Estimates, from a fitted model

For each compound: ML-estimated forbidden gap [eV]; ML-estimated highest phonon frequency [wavenumbers]; ML-estimated thermal conductivity [W/(m K)]; ML-estimated bulk modulus [GPa]
In0.973S0.8Te0.2 = 1.5 300 1.13 38.2
NiDy₂Te₄ = 0.34 190 0.95 49.5
ScCsSe₂ = 2.4 260 1.39 41.7
CrSeBr = 1.3 290 3.70 19.3
Ag₇GeSe₅I = 1.0 260 0.224 44.5
In₀.₂₅Al₀.₇₅Sb = 1.4 320 9.2 54
Sn₀.₄Zr₀.₆O₂ = 4.7 770 13.5 194
KAu₂Cl₇ = 2.2 370 0.87 13.7
Sr2Ge2CoS6O = 2.6 650 1.17 50
CaY₂O₄ = 5.7 630 2.91 121
CsSrCO₃F = 6.4 1500 1.17 47.4
CsYZnS₃ = 3.3 350 1.31 31.3
Cs₂KRhC₆N₅.₉₉S₀.₀₁ [P2₁/c, monoclinic] = 5.9 2200 1.62 17.0
Cs2Ga2GeS6 [Fdd2] = 3.3 450 0.89 19.7
In₄GeTe₇ = 1.0 210 0.68 25.3
Cu₂S₀.₀₄Se₀.₉₆ = 1.3 260 1.28 82